Interstitial H in In2AsP in P-4m2 was studied in ML-r2SCAN+rVV10 with HSE06 band edges (remark: further charges may be stable), where its (+/0) CTL above the VBM equals 0.87 eV.
Within ML-HSE06, Si at the Ga position in GaN in P63mc, no. 186 (remark: further charges may be stable) is found to have a (+/0) CTL above the VBM of 3.19 eV.
A Sn antisite on the Sr site in Sr2Sn in Fm-3m, no. 225 was studied in ML-r2SCAN+rVV10 with HSE06 band edges (remark: further charges may be stable), where its (+/0) CTL above the VBM equals 0.35 eV.
In vacancy in BiInO3 in Pna21 was studied in ML-r2SCAN with HSE06 band edges (remark: further charges may be stable), where its (+/0) CTL above the VBM equals 0.85 eV.